Values estimated by a neural network for real and hypothetical materials (not simulated directly)

* yttrium scandium nitride Y$_2$ScN$_3$ (P-3m1), neutral vacant nitrogen site (Va$_{\mathrm{N}}$): ML-r²SCAN change in total supercell magnetisation on introducing a vacancy 0.00 μB
* calcium hafnium nitride CaHf$_4$N$_5$ (I4/m), neutral vacant nitrogen site (Va$_{\mathrm{N}}$): ML-r²SCAN change in total supercell magnetisation on introducing a vacancy 0.00 μB
* zirconium vanadium zinc oxide ZrV$_2$Zn$_3$O$_{10}$ (P3), neutral vacant oxygen site (Va$_{\mathrm{O}}$): ML-r²SCAN change in total supercell magnetisation on introducing a vacancy 1.08 μB
* NPtCu$_4$ (P-6m2), neutral vacant nitrogen site (Va$_{\mathrm{N}}$): ML-r²SCAN change in total supercell magnetisation on introducing a vacancy 0.00 μB
* intermetallic V$_2$RuNi$_3$ (P4/mmm), neutral vacant ruthenium site (Va$_{\mathrm{Ru}}$): ML-r²SCAN change in total supercell magnetisation on introducing a vacancy 0.01 μB
* intermetallic NiRh$_3$Al$_4$ (I4/mmm), neutral vacant nickel site (Va$_{\mathrm{Ni}}$): ML-r²SCAN change in total supercell magnetisation on introducing a vacancy -0.01 μB
* lithium silver phosphide Li$_2$AgP (P6$_3$/mmc), neutral vacant silver site (Va$_{\mathrm{Ag}}$): ML-r²SCAN change in total supercell magnetisation on introducing a vacancy 0.00 μB
* Bi3PO7 (C2221), neutral O vacancy: ML-r²SCAN change in total supercell magnetisation on introducing a vacancy 0.00 μB